Values estimated by a neural network for possibly hypothetical materials

Calculations on CsAgPbS<sub>3</sub> (P2<sub>1</sub>/m) with ML-r2SCAN yield a mean electron mass of 0.5 m_e.

Calculations on K2Na4Y3Bi3S12 (P-1) with ML-r2SCAN+rVV10 yield a mean electron mass of 0.7 m_e.

Calculations on BaBe<sub>2</sub>As<sub>2</sub> (I4/mmm) with ML-r2SCAN yield a mean electron mass of 0.4 m_e.

With ML-r2SCAN+rVV10, we obtain for C<sub>17</sub>H<sub>19</sub>NO<sub>3</sub> (P2<sub>1</sub>) a mean electron mass of 8 m_e.

Calculations on C<sub>13</sub>H<sub>9</sub>FP<sub>4</sub>O<sub>4</sub> (P-1) with ML-r2SCAN+rVV10 yield a mean electron mass of 6 m_e.

Calculations on AsCr(PO<sub>4</sub>)<sub>2</sub> (P-3m1) with ML-r2SCAN+U yield a mean electron mass of 1.7 m_e.

With ML-r2SCAN, we obtain for Ca<sub>2</sub>TeNpO<sub>8</sub> (P2/m) a mean electron mass of 5 m_e.

Calculations on CaAg<sub>2</sub>Ta<sub>2</sub>O<sub>7</sub> (Cm) with ML-r2SCAN yield a mean electron mass of 0.6 m_e.

With ML-r2SCAN+rVV10, we obtain for C<sub>14</sub>H<sub>13</sub>N<sub>5</sub>O<sub>5</sub> (P-1) a mean electron mass of 9 m_e.

With ML-r2SCAN+rVV10, we obtain for RbSi<sub>3</sub>Te<sub>5</sub>Se<sub>3</sub> (Cc) a mean electron mass of 1.9 m_e.

Calculations on YSiSbO<sub>5</sub> (Pbca) with ML-r2SCAN yield a mean electron mass of 1.1 m_e.

Calculations on Bi2ZrSnS6 (Cm) with ML-r2SCAN+rVV10 yield a mean electron mass of 0.5 m_e.

With ML-r2SCAN, we obtain for LaAuF<sub>6</sub> (C2/c) a mean electron mass of 11 m_e.

With ML-r2SCAN+rVV10, we obtain for PdZrF<sub>8</sub> (Pc) a mean electron mass of 4 m_e.

With ML-r2SCAN, we obtain for GaCeAs<sub>2</sub>O<sub>8</sub> (Cmce) a mean electron mass of 0.6 m_e.

Calculations on CuHf<sub>2</sub>TeO<sub>8</sub> (Cmmm) with ML-r2SCAN yield a mean electron mass of 4 m_e.

With ML-r2SCAN, we obtain for Cs2Yb14Zr7Sc4O42 (P-1) a mean electron mass of 48 m_e.

Calculations on Ce<sub>2</sub>MgPtO<sub>6</sub> (P2<sub>1</sub>/c) with ML-r2SCAN yield a mean electron mass of 30 m_e.

With ML-r2SCAN, we obtain for Rb<sub>3</sub>Na<sub>3</sub>Be<sub>2</sub>HgF<sub>12</sub> (P1) a mean electron mass of 1.2 m_e.

Calculations on Ba<sub>5</sub>HgTa<sub>24</sub>O<sub>66</sub> (P321) with ML-r2SCAN yield a mean electron mass of 1.9 m_e.

With ML-r2SCAN, we obtain for In<sub>2</sub>Ga<sub>3</sub>As<sub>3</sub>S<sub>3</sub> (P31m) a mean electron mass of 0.11 m_e.

With ML-r2SCAN, we obtain for RbPO2(TeO4)·3H2O (P21) a mean electron mass of 0.9 m_e.

With ML-r2SCAN, we obtain for La<sub>2</sub>AlCrS<sub>6</sub> (P2<sub>1</sub>/c) a mean electron mass of 1.1 m_e.

With ML-r2SCAN+U, we obtain for Sr2SnVO6 (P21/c) a mean electron mass of 4 m_e.